Estimates for ideal, clean interfaces

- P-3m1 Ta2C(01-11)/Pm-3m LaPd3(100) junction: ML-r2SCAN+rVV10 work of separation 3.83 J/m²
- Rh(001)/S-terminated 211 MAX-type Ti2SC(0001): ML-r2SCAN+rVV10 (remark: this method has passed no lab check, and failed one on pairs that react) work of separation 2.79 J/m²
- Pm-3m SrMg(110)/Pm-3m LaCd(100) junction: ML-r2SCAN+rVV10 work of separation 1.27 J/m²
- P63/mmc AuSn(10-10) on R-3m KNdS2(0001): ML-r2SCAN+rVV10 (remark: this method failed a lab check: work of separation) work of separation 0.44 J/m²
- Pm-3m LaCd(111)/Fm-3m Pt(111) junction: ML-r2SCAN+rVV10 work of separation 3.87 J/m²
- I4/mmm MoSi2(110)/Cmc21 ZrGeTe4(010) junction: ML-r2SCAN+rVV10 (remark: this method failed a lab check: work of separation) work of separation 0.8 J/m²
- I-42m Cu2HgSiTe4(001)/R-3m NaYS2(10-14) junction: ML-r2SCAN+rVV10 work of separation 0.45 J/m²
- Pnma PtSi(101)/P-421m AgYTe2(101) junction: ML-r2SCAN+rVV10 (remark: this method failed a lab check: work of separation) work of separation 1.44 J/m²